Estimates for ideal, clean interfaces

ML-r2SCAN+rVV10 gives a film of cubic ZrRu(100) on cubic ZrW2(110) a work of separation W_sep of 5.65 J/m2.